Properties predicted by machine learning for materials that may not exist (not calculations)

Calculations on Os7Mg2Hf3Er12 [P-3m1] with ML-r²SCAN yield an unscreened plasma frequency of 2.5 eV.

Calculations on beryllium replacing carbon in Mg2B24C [P-4n2] (in the growth that favours it most) with ML-r2SCAN with HSE06 band edges (remark: further charges may be stable) yield a defect formation energy at mid-gap of 2.4 eV.

With ML-r2SCAN+rVV10, we obtain for InLiTeS [Cc] (at 300 K) an isotopically pure lattice thermal conductivity of 5 W/m-K.

Calculations on MnPb2O4 [P42/mbc] with ML-r2SCAN+rVV10 yield a shear modulus of 20 GPa.

With ML-r²SCAN, we obtain for a-Hf–Ni–P (69 at.% Hf, 13 at.% Ni and 18 at.% P) (remark: a learned potential made the glass) a formation energy per atom of -0.5 eV per atom.

With ML-r2SCAN with HSE06 band edges, we obtain for the calcium self-interstitial in Bi2Ca3SrO10 [P21] (remark: further charges may be stable) a (+1/0) level relative to the valence band maximum of 2.3 eV.

With ML-r²SCAN, we obtain for MgZrN2 [R3m] a shear modulus of 96 GPa.

With ML-r²SCAN, we obtain for the Au impurity in Ru at T = 650 K a GB segregation free energy of -0.7 eV.

Calculations on Pt2Au3Cs(110) surface [Pnma] with ML-r²SCAN yield an electron work function of 3.4 eV.

Calculations on the (011) surface of Co20Ni12BF3 [F222] with ML-RPBE yield an adsorption energy of atomic hydrogen at the GGA-RPBE level of -0.4 eV.

With ML-r²SCAN, we obtain for the (100) surface of NiMnAl4O9 [Cc] (from the bulk band edges) an ionization potential (IP) of 6.0 eV.

Calculations on AlZnRh2 [P4/mmm] with ML-r²SCAN yield a shear modulus of 107 GPa.

With ML-HSE06, we obtain for Ag2Te3 [C2/c] an estimated bandgap energy of 0.0 eV.

Calculations on CrCl3·6H2O [C2/c] with ML-r2SCAN+U+rVV10 yield an effective hole mass of 13 m_e.

Calculations on Al2CuLiS4 [Pc] with ML-r2SCAN+rVV10 yield an electron band mass of 0.3 m_e.

With ML-r²SCAN, we obtain for YbNaGeO4(120) surface [Pnma] an ionization potential (IP) of 5.6 eV.

With ML-r2SCAN+rVV10, we obtain for HfNa2Te3(001) surface [C2/m] a surface energy γ of 0.5 J/m^2.

With ML-r2SCANh, we obtain for Ag2WSe4 [I-42m] an electronic part of the relative permittivity (ε_el) of 6.2.

Calculations on Sr4Al6O13 [I-43m] with ML-r²SCAN yield a directionally averaged lattice thermal conductivity κ_l at 300 K for a monoisotopic composition (Peierls–Boltzmann equation, r2SCAN) of 3.0 W/m-K.

Calculations on carbon replacing antimony in CsSbCl4 [P2/c] with ML-r2SCAN with HSE06 band edges (remark: further charges may be stable) yield a (0/-1) level relative to the valence band maximum of 1.7 eV.

With ML-r²SCAN, we obtain for SrY3V4O16 [P-4m2] a heat of formation of -3.1 eV per atom.

With ML-r²SCAN, we obtain for the (010) surface of Ru5B6 [Cmmm] an electron work function of 4.8 eV.

Calculations on CrO3 [P63] with ML-HSE06 (remark: without LO-TO splitting) yield a top zone-centre optical mode of 1116 cm^-1.

Calculations on amorphous Al56Se33La11 oxide with ML-HSE06 (remark: a learned potential made the glass) yield an estimated band gap including tail states of 4.9 eV.